Task: estimate the ML-r2SCAN+rVV10 result for TiN(001) on LaGaO3(010) (orthorhombic perovskite structure) (remark: this method failed a lab check).
Answer: interface separation energy 2.12 J/m2

Task: estimate the ML-r2SCAN+rVV10 result for CuPd (110) bonded to TiAl-ended antiperovskite-structured Ti3AlN (111) (remark: this method failed a lab check).
Answer: interface separation energy 4.69 J/m2

Q: What does ML-r2SCAN+rVV10 give for Nb (110) bonded to MnP-structured PtSi (111) (remark: this method failed a lab check)?
A: The interface separation energy is 3.96 J/m2.

Q: What does ML-r2SCAN+rVV10 give for CuPd (110) bonded to Sr-ended cubic perovskite-structured SrMoO3 (001) (remark: this method failed a lab check)?
A: The interface separation energy is 1.52 J/m2.